Al alloyed with Ir (T = 800 K)
functional: ML-DFT-r2SCAN
free energy of segregation to grain boundaries: -0.6 eV

Pt solute in hcp Co at 500 K
functional: ML-DFT-r2SCAN
free energy of segregation to grain boundaries: -0.2 eV

Cu alloyed with S (T = 750 K)
functional: ML-DFT-r2SCAN
free energy of segregation to grain boundaries: -0.9 eV

N in Ni at 700 K
functional: ML-DFT-r2SCAN
free energy of segregation to grain boundaries: -0.8 eV

Rh alloyed with Hg (T = 400 K)
functional: ML-DFT-r2SCAN
free energy of segregation to grain boundaries: -0.7 eV

Mg solute in hcp Co at 600 K
functional: ML-DFT-r2SCAN
free energy of segregation to grain boundaries: -0.5 eV

Cu alloyed with Be (T = 650 K)
functional: ML-DFT-r2SCAN
free energy of segregation to grain boundaries: -0.4 eV

Cr in W at 800 K
functional: ML-DFT-r2SCAN
free energy of segregation to grain boundaries: -0.6 eV

As in Cu at 450 K
functional: ML-DFT-r2SCAN
free energy of segregation to grain boundaries: -0.6 eV

Co alloyed with Hg (T = 600 K)
functional: ML-DFT-r2SCAN
free energy of segregation to grain boundaries: -0.7 eV

Cu in Rh at 900 K
functional: ML-DFT-r2SCAN
free energy of segregation to grain boundaries: -0.2 eV

Bi in Cu at 450 K
functional: ML-DFT-r2SCAN
free energy of segregation to grain boundaries: -1.0 eV